Rough figures, taken from calculations and perturbed at random.

According to approximate r²SCAN+rVV10, the unrelaxed separation energy per unit area for monolayer TiS3 on NiSi2(111) (remark: the sheet didn't stay whole) equals about 1.09 J/m2.
Here the E_bind for Fermi energy at the conduction band edge (positive if bound) for the F-Si pair (F_i–Si_Hf) in baddeleyite-type HfO2 (remark: some electrons of Si_Hf–F_i(-3) may be the host's own; Si_Hf–F_i can rearrange into a lower defect; some electrons of Si_Hf(-2) may be the host's own; F_i can rearrange into a lower defect) is given by approximate HSE06 hybrid DFT as -0.03 eV.
In the case of monoclinic MoO2(010)/Ni3S2(10-11), the W_sep from approximate r²SCAN+rVV10 is 0.48 J/m2.
In the case of Al_i diffusion in rutile SnO2 (q = +3), the E_m along [0 0 1] from approximate HSE06 hybrid DFT is about 0.03 eV.
Our approximate r²SCAN+rVV10 with HSE06 band edges estimate of the n-type Schottky barrier for C2/m Pt3Si(11-1) on Pnma InSbS3(001) (remark: this method failed a lab check: a barrier's change between two metals on one substrate) is 0.72 eV.
For a defect pair of a F interstitial and substitutional vanadium on the Si site in 4H-SiC, the approximate HSE06 hybrid DFT (+2/+1) thermodynamic transition level above the valence band edge is 0.44 eV.
